Estimates from a network trained on simulations for known or invented materials.

According to ML-DFT-r2SCAN, a TaC contact to AlGaAs₂(110) has an interface energy of 1.3 J/m².
At the ML-r2SCAN+rVV10 level, Li2Se2 (P-1) shows an electron effective mass of 0.3 m_e.
At the ML-r2SCAN+rVV10 level, the DyH₂(111) (Fm3̄m)/IrGe₄(101̄1) (P3₁21) interface (remark: this method failed a lab check) shows a work of separation of 2.0 J/m².
At the ML-DFT-PBEsol level, Pd₃CaO₄ (Pm3̄n) shows a shear modulus of 61 GPa.
According to ML-DFT-r2SCAN, Bi₆PaULiSr₆O₂₁ (P1̄) has an electron effective mass of 33 m_e.
According to ML-DFT-r2SCAN, the iron–nickel anti-site defect pair in NiFe (C2/m) (charge: 0) has an energy to exchange two nearby atoms of 0.2 eV.
At the ML-DFT-r2SCAN level, GaAgLi (P6̄2m) shows a plasma frequency of 5.7 eV.
According to ML-r2SCAN+rVV10, Hf₀.₇₆Zn₀.₂₄O₁.₇₆ glass (remark: a learned potential made the glass) has a density of 8.9 g/cm³.
At the ML-r2SCAN with HSE06 band edges level, Li_La in MoLa₇Rb₂₄Sb₁₆O₄₈ (P3̄m1) (remark: further charges may be stable) shows a transition level above valence band (0/-1) of 0.9 eV.
At the ML-r2SCAN+rVV10 level, the Co(110) (Fm3̄m)/GaP(110) (F4̄3m) interface (remark: this method failed a lab check) shows a work of separation of 3.0 J/m².
According to ML-DFT-r2SCAN, crystalline Zn on amorphous Al2O3 (remark: a learned potential made the glass; this method failed a lab check) has an effective work function of 4.0 eV.
At the ML-r2SCAN+rVV10 level, melt-quenched amorphous Ta₂O₅–P₂O₅–Nb₂O₅ (35 mol% Ta₂O₅, 33 mol% P₂O₅, 32 mol% Nb₂O₅) (remark: a learned potential made the glass) shows a density of 4.7 g/cm³.
According to ML-DFT-r2SCAN, the (001) surface of ScAl3 (I4/mmm) has a surface energy of 1.5 J/m2.
At the ML-DFT-HSE06 level, MoCaSr₂O₆(111) surface (Fm3̄m) (from the bulk band edges) shows an ionization potential of 4.2 eV.
At the ML-DFT-r2SCAN level, Sr2Mn5Co3Si5 (Pnma) shows a resistivity at 300 K of 135 μΩ cm.
According to ML-r2SCAN, from the Fermi surface, Ru₉Ta₉MgY₂ (R3̄m) has a mean plasma frequency of 2.7 eV.
At the ML-r2SCAN+rVV10 with HSE06 band edges level, single-layer ZrNCl in contact with Zn(101̄0) (remark: this method failed a lab check) shows an electron barrier of 0.2 eV.
At the ML-DFT-r2SCAN level, Ba2Mn2S5 (P4/mmm) shows an estimated band gap of 0.0 eV.
According to ML-DFT-r2SCAN, Sr₃GaB₃O₉ (R3̄) (at a temperature of 300 K) has an isotopically pure lattice thermal conductivity of 3.0 W/(m K).
According to ML-DFT-r2SCAN, the Al₂O₃/HfSr interface (remark: a learned potential made the glass) has a unrelaxed work of separation of 2.5 J/m².
According to ML-r2SCAN+rVV10 with HSE06 band edges, Rh(001) on LiYF4(112) (scheelite structure) has an electron barrier of 4.5 eV.
According to ML-r2SCAN with HSE06 band edges, Pd_Y in NpYK₂Se₄ (P2/m) (in the growth limit that most favours this defect) (remark: further charges may be stable) has a formation energy with Fermi level in mid gap of 1.3 eV.
At the ML-r2SCAN with HSE06 band edges level, MnSi on BeTe(110) (remark: this method failed a lab check) shows an electron barrier of 1.7 eV.
According to ML-DFT-r2SCAN, tricobalt boride(121) surface (Pnma) has a work function of 4.8 eV.
According to ML-r2SCAN+rVV10, Ti(0001) on B-ended ReB2(0001) (rhenium diboride structure) (remark: this method failed a lab check) has a work of separation of 5.7 J/m².
At the ML-r2SCAN+rVV10 level, a bilayer of FeGa₂S₄ (remark: this method failed a lab check) shows a work of separation of 0.26 J/m².
According to ML-r2SCAN on a learned potential's paths, Cu migration by the vacancy mechanism in Cu3TaSSe3 (R3m) (charge: 1, path: the easiest) has a migration barrier of 1.0 eV.
According to ML-DFT-r2SCAN, Al₅Pd₄Ir (Cmmm) has a shear modulus of 63 GPa.
According to ML-DFT-r2SCAN, a Hf₂Ni contact to c-BN(110) has an interface energy of 2.5 J/m².
At the ML model of a learned potential level, Ge₀.₂₅Te₀.₅₇Se₀.₁₈ glass shows a density of 5.0 g/cm³.
According to ML-DFT-r2SCAN, HfY₃O₇ (Amm2) (at a temperature of 300 K) has an isotopically pure lattice thermal conductivity of 3 W/(m K).
According to ML-DFT-r2SCAN, SnTi₄HfN₂(101) surface (Amm2) has a surface energy of 1.9 J/m2.